These calculated values have been blurred a little, so none is exact.

Our approximate HSE06 hybrid DFT estimate of the migration barrier (along [0 0 1]) for Ca migration by the interstitial mechanism in Si2N2O (Cmc21, orthorhombic, charge +2) is 1.41 eV.
The value we adopt for the approximate r2SCAN meta-GGA migration barrier (in all three dimensions) of diffusion of interstitial Cu in rhombohedral lanthanum aluminum oxide (1+ charge state) is about 0.87 eV.
Turning to diffusion of interstitial Mn in tetragonal stannous oxide (2+ charge state, unpaired electrons: 5), the approximate HSE06 hybrid DFT migration barrier (within the (0 0 1) plane) amounts to about 0.9 eV.
At the approximate r2SCAN meta-GGA level, the migration barrier (in all three dimensions) for Zn migration by the vacancy mechanism in CaF2 (Fm-3m, fluorite-type, on Ca's site, paired with a vacancy of Ca, charge -2) is about 2.08 eV.
The entry for diffusion of interstitial Be in zinc-blende indium(III) phosphide (2+ charge state) records the approximate r2SCAN meta-GGA migration barrier (in all three dimensions) as about 1.0 eV.
Evaluating the migration barrier (in all three dimensions) for diffusion of interstitial Sn in zinc-blende cadmium(II) telluride (2+ charge state) with approximate r2SCAN meta-GGA gives about 0.75 eV.
